# A fitted model's guesses for known or invented materials (not simulated directly)

Within ML-HSE06 hybrid DFT, Al₅FeSe₃S₄ [No. 35] is found to have an estimated electronic band gap of 2.39 eV.

Within ML-HSE06 hybrid DFT, Mg3Ni3MnO8 [C2/m] is found to have an estimated electronic band gap of 3.42 eV.

Within ML-HSE06 hybrid DFT, SrBa3Ge2 [Pmc21] is found to have an estimated electronic band gap of 0.41 eV.

Within ML-HSE06 hybrid DFT, AcZnSnH [No. 12] is found to have an estimated electronic band gap of 0.13 eV.

AgMg₂TeS₃ [No. 166] was studied in ML-HSE06 hybrid DFT, where its estimated electronic band gap equals 0.00 eV.

Within ML-HSE06 hybrid DFT, Sr5Cd6Si3As14 [C2/c] is found to have an estimated electronic band gap of 0.98 eV.

O6Sb4 [P42/mnm] was studied in ML-HSE06 hybrid DFT, where its estimated electronic band gap equals 2.79 eV.

Within ML-HSE06 hybrid DFT, NaBaScF6 [P-31c] is found to have an estimated electronic band gap of 9.32 eV.

RbMn(SO₄)₂ [No. 12] was studied in ML-HSE06 hybrid DFT, where its estimated electronic band gap equals 2.95 eV.

Within ML-HSE06 hybrid DFT, PbHg3CdTi4Sn3O16 [P2] is found to have an estimated electronic band gap of 1.85 eV.

NiRuSi₂ [No. 4] was studied in ML-HSE06 hybrid DFT, where its estimated electronic band gap equals 0.04 eV.

Cs2KSbF6 [Cmce] was studied in ML-HSE06 hybrid DFT, where its estimated electronic band gap equals 5.78 eV.